Surrogate-model predictions

1. Si2N2O (Cmc21), interstitial Ru atom with charge +1, orthorhombic: ML-estimated HSE06 energy barrier for diffusion (excluding formation) 0.6 eV
2. zinc-blende ZnSe, Ta in interstitial configuration, q = +2: surrogate HSE06 migration barrier 1.41 eV
3. carborundum (P6_3mc), migration of the vanadium interstitial, 4H, q = 0: ML-predicted DFT-r2SCAN migration barrier 2.68 eV
4. Y3Al5O12 (Ia-3d), N in interstitial configuration with charge +1, garnet: ML-HSE06 kinetic barrier to long-range diffusion 1.48 eV
5. zinc-blende GaSb, Cd_Ga–V_Ga pair in the +2 charge state: ML-estimated r2SCAN rate-limiting migration barrier 1.59 eV
6. bixbyite In2O3, +2 state of Ag(i): surrogate r2SCAN migration barrier 0.77 eV
7. Ga2O3 (C2/m), Te migration by the interstitial mechanism, β-phase, charge +2: ML-predicted r2SCAN long-range migration barrier 0.77 eV
8. CaF2 (Fm-3m), Br_int, q = +3, fluorite-type: ML-estimated r2SCAN migration barrier 1.77 eV
9. MgO (Fm-3m), Se_O-V_O pair, q = 0, rock-salt: ML-predicted HSE06 migration enthalpy 4.96 eV
10. Al2O3 (R-3c), Nb_int, q = +3, corundum: ML-HSE06 kinetic barrier to long-range diffusion 3.36 eV
11. BeO, Sr(Be) diffusing via V(Be) carrying total charge -2, wurtzite: ML-r2SCAN rate-limiting migration barrier 2.45 eV
12. Y2O3, vacancy-mediated S_O (V_O partner) with charge +2, bixbyite: ML-predicted HSE06 migration barrier 1.87 eV
13. zinc-blende BAs, Hf substituting B and migrating via a B vacancy in charge state -2: surrogate r2SCAN energy barrier for diffusion (excluding formation) 3.7 eV
14. HfO2, C on interstitial sites, q = +2, monoclinic: ML-predicted HSE06 migration barrier 1.77 eV
15. Si3N4 (P63/m), interstitial B carrying total charge 0, β-phase: ML-estimated r2SCAN rate-limiting migration barrier 1.04 eV
16. SnO2 (P42/mnm), Sn-site Fe with an adjacent Sn vacancy in the -5 charge state, rutile: surrogate r2SCAN migration energy 2.14 eV